Estimated by a model fitted to DFT

## rhombohedral LaAlO3 [R-3c], Li on La's site next to Y on La's site
ML-estimated HSE06 results
remark: shallow levels aren't counted
(0/-1) acceptor level above the valence band: 0.68 eV

## bixbyite indium sesquioxide [Ia-3], defect pair of a substitutional C impurity at the In site and a substitutional Zr impurity at the In site
ML-estimated HSE06 results
remark: shallow levels aren't counted
(+2/+1) double donor level above the valence band: 2.59 eV

## hexagonal gallium(III) nitride, defect pair of a substitutional In impurity at the Ga site and vanadium in an interstitial position
ML-HSE06 results
remark: shallow levels aren't counted
(+3/+2) triple donor level above the valence band: 1.23 eV

## rutile titania, defect pair of a substitutional Sb impurity at the Ti site and an O vacancy defect
ML-estimated HSE06 results
remark: shallow levels aren't counted
(+3/+1) transition level above the valence band: 2.83 eV

## ZrSiO4 [I41/amd], Mg on Si's site next to N on O's site
estimated HSE06 results
remark: shallow levels aren't counted
(+4/+3) transition level above the valence band: 1.07 eV

## hafnium orthosilicate [I41/amd], defect pair of a substitutional B impurity at the Si site and a substitutional Zn impurity at the Si site
surrogate HSE06 results
remark: shallow levels aren't counted
(+2/+1) double donor level above the valence band: 0.05 eV

## rock-salt magnesia, defect pair of a substitutional Zr impurity at the Mg site and a substitutional Zr impurity at the Mg site
ML-estimated HSE06 results
remark: shallow levels aren't counted
(+2/+1) double donor level above the valence band: 4.82 eV

## cubic Sc2O3 [Ia-3], Mg on Sc's site next to Sr on Sc's site
estimated HSE06 results
remark: shallow levels aren't counted
(-1/-2) double acceptor level above the valence band: 1.3 eV

## diamond cubic elemental silicon, defect pair of Pd on a lattice site and F in an interstitial position
ML-HSE06 results
remark: shallow levels aren't counted
(0/-1) acceptor level above the valence band: 0.87 eV

## HfO2 [Pca21], P on Hf's site next to Si on Hf's site
estimated HSE06 results
remark: shallow levels aren't counted
(+2/+1) double donor level above the valence band: 0.8 eV

## β-trisilicon tetranitride, defect pair of a substitutional La impurity at the Si site and antisite Si on the N sublattice
surrogate HSE06 results
remark: shallow levels aren't counted
(+4/+3) transition level above the valence band: 0.95 eV

## zinc-blende GaSb [F-43m], Ti on Ga's site next to interstitial Sb
ML-estimated HSE06 results
remark: shallow levels aren't counted
(+1/0) donor level above the valence band: 0.21 eV

## zinc-blende SiGe [F-43m], Sn on Ge's site next to Sr on Ge's site, an ordered alloy
ML-predicted HSE06 results
remark: shallow levels aren't counted
(0/-1) acceptor level above the valence band: 0.64 eV

## wurtzite beryllia, defect pair of a substitutional Se impurity at the O site and a substitutional W impurity at the Be site
estimated HSE06 results
remark: shallow levels aren't counted
(+1/0) donor level above the valence band: 5.79 eV

## HfZrO4 [Pc], Y on Zr's site next to interstitial O, an ordered alloy
ML-HSE06 results
remark: shallow levels aren't counted
(+2/+1) double donor level above the valence band: 0.58 eV

## zinc-blende carborundum, defect pair of a substitutional Cl impurity at the C site and Cl in an interstitial position
estimated HSE06 results
remark: shallow levels aren't counted
(+4/+2) transition level above the valence band: 0.27 eV

## β-Ga2O3 [C2/m], Ta on Ga's site next to interstitial Cr
estimated HSE06 results
remark: shallow levels aren't counted
(+3/+2) triple donor level above the valence band: 2.58 eV

## diamond-cubic Ge [Fd-3m], Zn on Ge's site next to interstitial Ni
surrogate HSE06 results
remark: shallow levels aren't counted
(0/-1) acceptor level above the valence band: 0.04 eV

## zinc-blende GaAs [F-43m], C on As's site next to K on Ga's site
estimated HSE06 results
remark: shallow levels aren't counted
(-1/-2) double acceptor level above the valence band: 0.76 eV

## cubic yttrium(III) oxide [Ia-3], defect pair of a substitutional P impurity at the Y site and F in an interstitial position
estimated HSE06 results
remark: shallow levels aren't counted
(+2/+1) double donor level above the valence band: 0.59 eV

## alpha-quartz germanium oxide, defect pair of a substitutional Al impurity at the Ge site and a substitutional La impurity at the Ge site
ML-estimated HSE06 results
remark: shallow levels aren't counted
(-1/-2) double acceptor level above the valence band: 3.24 eV

## diamond (carbon), defect pair of Nb on a lattice site and P on a lattice site
ML-predicted HSE06 results
remark: shallow levels aren't counted
(+1/0) donor level above the valence band: 2.97 eV

## CaF2 [Fm-3m], N on F's site next to Zr on Ca's site
estimated HSE06 results
remark: shallow levels aren't counted
(0/-1) acceptor level above the valence band: 8.33 eV

## zinc-blende gallium(III) phosphide, defect pair of a substitutional Li impurity at the Ga site and a Ga vacancy defect
ML-HSE06 results
remark: shallow levels aren't counted
(-1/-2) double acceptor level above the valence band: 0.95 eV

## wurtzite aluminium nitride, defect pair of a substitutional In impurity at the Al site and a substitutional Ti impurity at the Al site
ML-HSE06 results
remark: shallow levels aren't counted
(+1/0) donor level above the valence band: 3.56 eV

## alpha-quartz silicon dioxide, defect pair of a substitutional B impurity at the Si site and Cr in an interstitial position
ML-predicted HSE06 results
remark: shallow levels aren't counted
(+1/0) donor level above the valence band: 4.25 eV

## theta-aluminium oxide, defect pair of C in an interstitial position and vanadium in an interstitial position
ML-estimated HSE06 results
remark: shallow levels aren't counted
(-1/-2) double acceptor level above the valence band: 6.47 eV

## monoclinic zirconium oxide, defect pair of a substitutional I impurity at the O site and a substitutional La impurity at the Zr site
estimated HSE06 results
remark: shallow levels aren't counted
(0/-2) transition level above the valence band: 4.85 eV

## zinc-blende AlAs [F-43m], Cu on Al's site next to Mn on Al's site
ML-HSE06 results
remark: shallow levels aren't counted
(-1/-2) double acceptor level above the valence band: 1.04 eV

## 2H-tungsten disulphide, defect pair of a substitutional Fe impurity at the W site and a substitutional Si impurity at the S site
surrogate HSE06 results
remark: shallow levels aren't counted
(-1/-2) double acceptor level above the valence band: 1.34 eV

## hexagonal La2O3 [P-3m1], As on La's site next to B on La's site
estimated HSE06 results
remark: shallow levels aren't counted
(0/-2) transition level above the valence band: 3.8 eV

## antiferrodistortive strontium titanium oxide, defect pair of a substitutional B impurity at the Sr site and vanadium in an interstitial position
ML-estimated HSE06 results
remark: shallow levels aren't counted
(+2/+1) double donor level above the valence band: 2.9 eV